Surrogate-model predictions

Crystal  Space group  System  Functional  Result
ferroelectric orthorhombic HfO2  -  Cu dopant on a Hf site paired with a Sc dopant on a Hf site  ML-HSE06 hybrid DFT  complex binding energy (energy cost of separating the pair) for Fermi level at the host's own trapped hole's level 0.84 eV
4H-SiC  P63mc  Ba dopant on a Si site paired with a Ca dopant on a Si site  estimated HSE06 hybrid DFT  complex binding energy (energy cost of separating the pair) for neutral defects 1.45 eV